Estimates, from a fitted model

Each compound, then its ML-estimated elastic constant C11 [GPa]
TiGe1.576Si0.394 256
LiCa2HoF8 125
Rh0.1Ir0.9 567
Al3Sn 96
Nb0.45Mo0.55 373
Ca0.12Al0.495Mn2.43Si3Fe0.47Ga1.485O12 267
InAlAs2 101
C0.8Si0.2 672
Zr0.05Zn0.22Ni0.74Pt0.99 286
Sn9Mo2As16 99
EuRu0.98Nb0.02O3 300
Cr2GaFe2As5 171
AlS 125
Cs2SeBr6 19.3
Rb3NaCr2O8 56
Ru0.13Pt0.87 328
Ca3YSiCl3F10 109
F2 6.3
AlAsS4 39.4
Ni7Pt [P4/mmm, #123] 270
Ag0.84Zn0.16 122
CrPdBe 268
Mo3As7 [Im-3m] 251
Si3Na3N5 226